{"formula": "film of HfPdSn(110) (F-43m) on YScO3(001) (Pnma)", "xc": "ML-r2SCAN+rVV10 with HSE06 band edges", "Ev(film) - Ev(substrate) [eV]": 3.60}
{"formula": "film of Mg2Ge(110) (Fm-3m) on Cu3TaS4(110) (P-43m), coincidence cell 2", "xc": "ML-r2SCAN+rVV10 with HSE06 band edges", "Ev(film) - Ev(substrate) [eV]": 1.88}
{"formula": "Cu(Sc) alloy at 900 K", "xc": "ML-DFT-r2SCAN", "free energy of solute segregation to grain boundaries [eV]": -0.78}
{"formula": "Zn3Mo2O11Te", "sg": "R3m, no. 160", "xc": "ML-r2SCAN+U", "shear modulus [GPa]": 35.5}
{"formula": "Rh(100)/monolayer WSSe (S side down)", "xc": "ML-r2SCAN+rVV10", "unrelaxed work of separation W_sep [J/m²]": 1.63}
{"formula": "Nb7Ag3Se8S4", "sg": "P63mc", "xc": "ML-r2SCAN+rVV10", "estimated energy band gap [eV]": 0.00}
{"formula": "platinum", "case": "dilute Ti impurity", "xc": "ML-DFT-r2SCAN", "solution energy referenced to the solute's elemental chemical potential [eV]": -4.15}
{"formula": "amorphous B2Hf2O7 on InP", "xc": "ML-r2SCAN with hybrid band edges", "remark": "a learned potential made the glass; this method failed a lab check", "conduction band offset (barrier for electrons) [eV]": 3.38}
{"formula": "InHg2AgSe4", "sg": "Cm, no. 8", "xc": "ML-r2SCAN+rVV10", "estimated energy band gap [eV]": 0.00}
{"formula": "VTl2NaBr6", "sg": "C2/m, no. 12", "xc": "ML-r2SCAN+U+rVV10", "hole effective mass [m_0]": 4.2}
{"formula": "LaW2Ga4", "sg": "Pmm2", "xc": "ML-DFT-r2SCAN", "formation energy per atom [eV per atom]": -0.23}
{"formula": "SrCaNiMo4Cl2O10", "sg": "P-1", "xc": "ML-DFT-HSE06", "optical dielectric constant": 5.17}
{"formula": "Y3LaO6", "sg": "R-3, no. 148", "xc": "ML-DFT-r2SCAN", "direction-averaged phonon thermal conductivity of the isotopically pure crystal at 300 K from the Boltzmann transport equation with r2SCAN [W/(m K)]": 7.4}
{"formula": "scandium arsenate", "sg": "Cmcm, no. 63", "case": "Cl_O center", "xc": "ML-r2SCAN with HSE06 band edges", "remark": "further charges may be stable", "(0/+) CTL above the VBM [eV]": 3.35}
{"formula": "Ga2InAl9O18", "sg": "P-4m2, no. 115", "xc": "ML-DFT-r2SCAN", "formation energy per atom [eV per atom]": -2.98}
{"formula": "SnCuPdSc", "sg": "F-43m, no. 216", "case": "(331) facet", "xc": "ML-DFT-r2SCAN", "work function [eV]": 3.99}
{"formula": "CsGdMnTe3", "sg": "Cmcm", "xc": "ML-DFT-r2SCAN", "estimated energy band gap [eV]": 1.67}
{"formula": "SnZn15O16", "sg": "Cm, no. 8", "xc": "ML-HSE06, on the structure from r2SCAN", "optical dielectric constant": 4.27}
{"formula": "In0.4375Al0.5625As0.4375P0.5625–Ga0.3125Al0.6875Sb heterointerface, pseudomorphic on AlAs(001)", "xc": "ML-HSE06+SOC", "remark": "this method failed a lab check", "Ec(second layer) - Ec(first layer) [eV]": -0.14}
{"formula": "La(001) in contact with LaInO3(100)", "xc": "ML-r2SCAN+rVV10 with HSE06 band edges", "Schottky barrier Φn [eV]": 0.54}
{"formula": "AgMgTe", "sg": "I-4c2, no. 120", "xc": "ML-DFT-r2SCAN", "r2SCAN electronic dielectric constant": 10.6}
{"formula": "TiS2", "sg": "R-3m", "case": "interstitial H", "xc": "an ML model of the study of a defect (r2SCAN+rVV10, against HSE06's band edges)", "remark": "further charges may be stable", "defect formation energy for a midgap Fermi level, minimized over the allowed atomic chemical potentials [eV]": 0.76}
{"formula": "Cu3In7TiSc7Mg14", "sg": "F-43m, no. 216", "xc": "ML-DFT-r2SCAN", "estimated energy band gap [eV]": 0.00}
{"formula": "Hf2Au on InAs(110)", "xc": "ML-DFT-r2SCAN", "γ_int [J/m²]": 0.19}